Surrogate-model predictions

With estimated r²SCAN+rVV10, we obtain for hexagonal Zr(10-10) on orthorhombic Ge2ON2(110) (remark: this method failed a lab check: work of separation) an ideal work of separation (W_sep) of 3.8 J/m².
Calculations on rhombohedral AlF3(10-14) on cubic Ca3BiN(110) with estimated r²SCAN+rVV10 yield an ideal work of separation (W_sep) of 1 J/m².
With estimated r²SCAN+rVV10, we obtain for P21/m Zn3Mo2O9(001) on P41212 TeO2(110) an ideal work of separation (W_sep) of 0.9 J/m².
Calculations on tetragonal CrO2(101) on rhombohedral Bi(0001) with estimated r²SCAN+rVV10 yield an ideal work of separation (W_sep) of 0.8 J/m².
Calculations on fcc Ag(100) on trigonal AgScSe2(10-10) with estimated r²SCAN+rVV10 (remark: this method failed a lab check: work of separation) yield an ideal work of separation (W_sep) of 1.1 J/m².
With estimated r²SCAN+rVV10, we obtain for cubic InAs(111)A on cubic PbSe(111) an ideal work of separation (W_sep) of 0.7 J/m².
With estimated r²SCAN+rVV10, we obtain for tetragonal CoPt(100) on hexagonal Zr5Al3C(0001) an ideal work of separation (W_sep) of 4.4 J/m².
With estimated r²SCAN+rVV10, we obtain for cubic InAs(111)A on antifluorite Li2O(111) an ideal work of separation (W_sep) of 0.3 J/m².